# Approximate values from a learned model (not calculations)

formula  symmetry  case  method  remark  result
amorphous Cu22As6Se72  -  -  ML-r²SCAN+rVV10  a learned potential made the glass  formation energy -0.04 eV/atom
rubidium platinocyanide (Rb2Pt(CN)4)  Imma, #74  H interstitial  ML-r²SCAN with HSE06 band edges  further charges may be stable  transition level above valence band (0/-1) 2.95 eV